Estimates for ideal, clean interfaces

Ti3Al(10-10) grown on Cu2GeTe3(121) by estimated r²SCAN+rVV10 => W_sep 3 J/m^2
Mo(100) grown on SrSn(111) by estimated r²SCAN+rVV10 => W_sep 2.2 J/m^2